A fitted model's guesses for real and hypothetical materials (not calculations).

Q: What does ML-r²SCAN give for monoclinic RbNaCoMnSe₃ (space group C2/m, monoclinic)?
A: The high-frequency dielectric constant ε_∞ (r2SCAN) is 5.26.

Q: What does ML-HSE give for orthorhombic ordered Ba₀.₅Ca₀.₅Se (space group Pca2₁, orthorhombic)?
A: The clamped-ion dielectric permittivity ε(∞) is 4.88.

Task: estimate the ML-r²SCAN result for Li2CaSiS4 (space group I-42m).
Answer: clamped-ion dielectric permittivity ε(∞) 4.58

Q: What does ML-r²SCAN give for orthorhombic K₃BaIn₂Sb₄P₉ (space group Pnma, orthorhombic)?
A: The high-frequency dielectric constant ε_∞ (r2SCAN) is 8.2.

Q: What does ML-r²SCANh give for orthorhombic ordered MgTe₀.₅S₀.₅ (space group Pna2₁, orthorhombic)?
A: The clamped-ion dielectric permittivity ε(∞) is 4.39.

Q: What does ML-HSE give for monoclinic Sr₂AlSbO₆ (space group C2/m, monoclinic)?
A: The clamped-ion dielectric permittivity ε(∞) is 3.56.

Q: What does ML-r²SCANh give for Bi2MgO4 (space group P4/ncc)?
A: The clamped-ion dielectric permittivity ε(∞) is 4.45.

Q: What does ML-HSE give for tetragonal AgCuBeSiTe₄ (space group I4̄, tetragonal)?
A: The clamped-ion dielectric permittivity ε(∞) is 8.7.

Task: estimate the ML-HSE result for rhombohedral Mg₂Cr₃ScS₈ (space group R3̄m, rhombohedral).
Answer: clamped-ion dielectric permittivity ε(∞) 6.22

Q: What does ML-r²SCAN give for tetragonal AlPO₂S₂ (space group P4₂/m, tetragonal)?
A: The clamped-ion dielectric permittivity ε(∞) is 3.03.

Task: estimate the ML-r²SCAN result for triclinic Ge₂Te₃ (space group P1̄, triclinic).
Answer: high-frequency dielectric constant ε_∞ (r2SCAN) 8.5

Task: estimate the ML-HSE result for AlSnP3 (space group Pnma).
Answer: clamped-ion dielectric permittivity ε(∞) 13.6

Task: estimate the ML-HSE result for LiBaBS3 (space group Pnma).
Answer: clamped-ion dielectric permittivity ε(∞) 4.22

Task: estimate the ML-HSE result for Ba3InS4Br (space group P21).
Answer: clamped-ion dielectric permittivity ε(∞) 4.44

Q: What does ML-PBEsol+U give for tetragonal K₁₂ZrSn₁₈O₄₁ (space group I4̄, tetragonal)?
A: The clamped-ion dielectric permittivity ε(∞) is 3.91.

Task: estimate the ML-r²SCAN and r²SCAN+rVV10 result for LiCuZnGeS4 (space group I-4).
Answer: clamped-ion dielectric permittivity ε(∞) 6.11